# Machine-learning estimates for possibly hypothetical materials

| Compound | Symmetry | Functional | Bulk modulus divided by modulus of rigidity |
|---|---|---|---|
| Al5Li3 | P21/c | ML-r2SCAN | 1.42 |
| La2Re4C9N18 | C2/c | ML-r2SCAN | 2.19 |
| Hf2TaPd | P4/mmm | ML-r2SCAN | 3.03 |
| SnAuLaTe3 | P21/m | ML-r2SCAN+rVV10 | 2.11 |
| Au2GaAlSe4 | P-1 | ML-r2SCAN+rVV10 | 2.27 |
| Pt2CrTi | P1 | ML-r2SCAN | 2.26 |
| MgSr2Sb2 | Ibam | ML-r2SCAN+rVV10 | 1.83 |
| Ba2IrAuMg6 | Fm-3m | ML-r2SCAN | 1.92 |
| ZnScHfMg | F-43m | ML-r2SCAN | 1.70 |
| LiTiNbO5 | P-1 | ML-r2SCAN | 2.04 |
| TiCr3Ir2C2 | P3m1 | ML-r2SCAN | 1.63 |
| V2TeSe8 | I422 | ML-r2SCAN+rVV10 | 2.93 |
| Al5Mn6Ti | Immm | ML-r2SCAN | 1.77 |
| ScCo9Cu4 | I4/mcm | ML-r2SCAN | 2.81 |
| CuY3Si | C2/m | ML-r2SCAN+rVV10 | 2.01 |
| InGaYSi2 | I-4m2 | ML-r2SCAN | 3.56 |
| V8Pd2O15 | C2/c | ML-r2SCAN | 2.68 |
| RuMoW3 | R-3c | ML-r2SCAN | 2.21 |
| HfPt2Si | P63/mmc | ML-r2SCAN | 2.52 |
| Zr2Mn3Te3AsIr2 | P-3m1 | ML-r2SCAN | 2.37 |
| Pb4Bi6InDyO20 | Pc | ML-r2SCAN | 2.10 |
| RuTlF6 | R-3 | ML-r2SCAN | 2.24 |
| Cu5ZnSc6 | Immm | ML-r2SCAN | 2.07 |
| Sr4YO6 | R-3c | ML-r2SCAN | 1.96 |
| V3La2S4 | P-3m1 | ML-r2SCAN | 1.74 |
| YHoB2O6 | P21 | ML-r2SCAN | 2.29 |
| Rh4FePd3 | Pmmm | ML-r2SCAN | 2.51 |
| GaMgLa6SrCN5 | Fmm2 | ML-r2SCAN | 1.82 |
| Rh2Ir4Al10Sr5 | P1 | ML-r2SCAN | 1.95 |
| BaNi2Ge2B | P21/m | ML-r2SCAN | 1.88 |
| Ni3Ti7 | C2/m | ML-r2SCAN | 3.05 |
| SnCo4Ga4LaTe2 | P21/m | ML-r2SCAN | 1.86 |